Estimates, from a fitted model

# ML-estimated band gap [eV]; ML-estimated formation enthalpy [eV/atom]; ML-estimated optical dielectric constant; ML-estimated mean atomic volume [Å³]; ML-estimated compression modulus [GPa]
Pd0.98Cl0.02S2 is 0.80 -0.27 12 19.19 41.3
Zn4As2I2.95Br0.05 is 2.31 -0.54 6.2 27.6 32.4
Ag2CdBr4 is 3.08 -0.76 3.8 28.4 19.3
Ba0.25Mg0.75O is 5.45 -3.01 3.3 12.65 115
Hg0.03Zn0.97Cd7S8 is 2.49 -0.80 5.2 24.4 62
cubic InP0.8Sb0.2 [F-43m, No. 216] is 0.91 -0.29 11 27.0 64
Ba2Ga2Te2O11 is 3.99 -2.12 3.2 14.71 92
Ca6ZrO8 is 5.62 -3.41 3.4 14.11 108
Mo0.85Cr0.15N2 is 1.16 -0.21 12 11.35 195
Cs2AgBiBr0.8I5.2 is 1.97 -1.01 5.5 42.4 19.0
Te0.9Se0.1 is 0.47 -0.03 24 32.7 20.3
Sr3Zn0.8Cu0.2Nb2O9 is 3.05 -3.01 4.5 12.83 144
InAs0.47Sb0.53 [F-43m] is 0.14 -0.20 14 31.0 54
AsSiRu is 0.81 -0.47 19 15.37 162
Si0.95Ge0.05O2 is 8.18 -3.08 2.4 12.86 43.5
monoclinic LiInP2S7 [P21, No. 4] is 2.79 -0.61 4.9 22.8 21.6